Estimates for ideal, clean interfaces

a film of hexagonal Sr(10-10) on trigonal InSiTe3(0001) was studied in surrogate r2SCAN+rVV10 (remark: this method failed a lab check: work of separation), where its work of separation equals 1.4 J/m².
Within surrogate r2SCAN+rVV10, a film of orthorhombic Cr3C(011) on orthorhombic ZrGe2(010) is found to have a work of separation of 3.9 J/m².
Within surrogate r2SCAN+rVV10, R-3m Bi3Se4(0001) on P-3m1 SiTe2(01-11) is found to have a work of separation of 0.2 J/m².
Within surrogate r2SCAN+rVV10, a film of trigonal Ta2C(0001) on orthorhombic YGe(001) is found to have a work of separation of 3 J/m².
Pm-3m SrZrO3(100) on Fm-3m LiCl(100) was studied in surrogate r2SCAN+rVV10, where its work of separation equals 0.7 J/m².
I4/mcm W2B(001) on Pnma CoB(210) was studied in surrogate r2SCAN+rVV10, where its work of separation equals 5.7 J/m².
CoAl(110) on top of Li3PO4(110) was studied in surrogate r2SCAN+rVV10 (remark: this method failed a lab check: a work of adhesion's change between two substrates), where its work of separation equals 0.5 J/m².
Within surrogate r2SCAN+rVV10, P63/mmc LiO(11-20) on Pn-3m SiC2N4(110) is found to have a work of separation of 0.7 J/m².
Within surrogate r2SCAN+rVV10, a film of rhombohedral InSe(0001) on cubic RbBr(100) is found to have a work of separation of 0.2 J/m².
Within surrogate r2SCAN+rVV10, a film of hexagonal ScB2(10-11) on cubic MgSe2(110) (remark: this method failed a lab check: work of separation) is found to have a work of separation of 2 J/m².
K(110) on top of CeO2(111) was studied in surrogate r2SCAN+rVV10 (remark: this method failed a lab check: a work of adhesion's change between two substrates), where its work of separation equals 1 J/m².
a film of hexagonal Ti3AlC2(0001) on trigonal IrGe4(0001) was studied in surrogate r2SCAN+rVV10, where its work of separation equals 4.2 J/m².